Neural-network predictions for possibly hypothetical materials

According to ML-DFT (r2SCAN), PdSc2RaO5 [No. 127] has a static dielectric constant of 27.

According to ML-hybrid DFT (HSE06), NbNpO4 [No. 88] has a static dielectric constant of 23.

At the ML-DFT (r2SCAN) level, BiMo2YO9 [No. 15] shows a static dielectric constant of 18.

At the ML-DFT (r2SCAN) level, LiY2OF5 [Pnma] shows a static dielectric constant of 10.

According to ML-r²SCAN and HSE06, Cs2Nd2IrO7 [R-3c] has a static dielectric constant of 16.

According to ML-DFT (r2SCAN), Sn3P2O8 [No. 14] has a static dielectric constant of 9.

According to ML-r²SCAN and r²SCAN+rVV10, BiYTl2S4 [No. 10] has a static dielectric constant of 49.

According to ML-r²SCANh, Ba8MnCu3Te12 [P21] has a static dielectric constant of 14.